Machine-learning estimates, not calculations

- diamond cubic Si [Fd-3m], interstitial Co next to interstitial N: ML-HSE06 hybrid DFT binding energy (positive if they attract) (Co_i(+1) + N_i(0) → Co_i–N_i(+1)) 0.89 eV
- monoclinic HfO2 [P21/c], S on O's site next to interstitial Ni: estimated HSE06 hybrid DFT binding energy (positive if they attract) (S_O(0) + Ni_i(0) → S_O–Ni_i(0)) 0.65 eV
- alpha-Al2O3 [R-3c], Se on O's site next to Te on O's site: ML-estimated HSE06 hybrid DFT binding energy (positive if they attract) (Se_O(+2) + Te_O(+2) → Se_O–Te_O(+4)) 0.26 eV
- α-quartz silicon(IV) oxide, (H(i)–Ga(O)) defect complex: surrogate HSE06 hybrid DFT binding energy (positive if they attract) (Ga_O(-1) + H_i(-1) → Ga_O–H_i(-2)) -0.4 eV